Task: estimate the ML-DD-RSH-CAM with spin-orbit coupling result for CaWC3 [C2/m].
Answer: predicted band-gap energy 0.5 eV

Q: What does ML-HSE give for SbNS2Cl6 [Immm]?
A: The predicted band-gap energy is 2.6 eV.

Task: estimate the ML-HSE result for Sr2CrN3 [Cmcm].
Answer: predicted band-gap energy 0.6 eV

Task: estimate the ML-HSE result for Y2ScCu3Ga4 [P-4m2].
Answer: predicted band-gap energy 0.0 eV

Q: What does ML-HSE give for Ba16Ta7Fe8SbO48 [P-1]?
A: The predicted band-gap energy is 3.6 eV.

Q: What does ML-HSE give for PNiAs2 [Fmm2]?
A: The predicted band-gap energy is 0.0 eV.

Task: estimate the ML-HSE result for GdSBr [Pmmn].
Answer: predicted band-gap energy 3.9 eV

Task: estimate the ML-HSE result for AgAl3Sb2S2 [P-4m2].
Answer: predicted band-gap energy 1.2 eV

Task: estimate the ML-HSEsol result for In5IrSi3O15 [P21/m].
Answer: predicted band-gap energy 2.0 eV

Q: What does ML-HSE give for K2NdBr5 [Pnma] (remark: 4f levels left out)?
A: The predicted band-gap energy is 5.1 eV.

Task: estimate the ML-HSE result for C10Fr13BiCl2O2 [P-1].
Answer: predicted band-gap energy 1.7 eV

Q: What does ML-GW (G0W0 from r2SCAN) give for Sc6TeO12 [P-4]?
A: The predicted band-gap energy is 5.8 eV.

Task: estimate the ML-HSE result for H21C24N4O4 [Aem2].
Answer: predicted band-gap energy 1.9 eV

Task: estimate the ML-HSE result for AuIn7Nb8F48 [R-3].
Answer: predicted band-gap energy 3.1 eV

Q: What does ML-HSE give for BiPt9AuSe7 [Pmn21]?
A: The predicted band-gap energy is 0.0 eV.

Task: estimate the ML-HSE06+D3 result for Ag2HgSiSe4 [P1].
Answer: predicted band-gap energy 1.4 eV